Estimated by a model fitted to DFT

{"formula": "Pt3Ge2(100)/Ta2Si(211)", "xc": "estimated r²SCAN+rVV10", "work of separation [J/m²]": 4.07}
{"formula": "TaB(010)/CdTe(100)", "xc": "estimated r²SCAN+rVV10", "remark": "this method failed a lab check: work of separation", "work of separation [J/m²]": 2.45}
{"formula": "NdSe(100)/UO3(110)", "xc": "estimated r²SCAN+rVV10", "remark": "this method failed a lab check: work of separation", "work of separation [J/m²]": 1.92}
{"formula": "MoP(10-10)/TiN(100)", "xc": "estimated r²SCAN+rVV10", "work of separation [J/m²]": 1.64}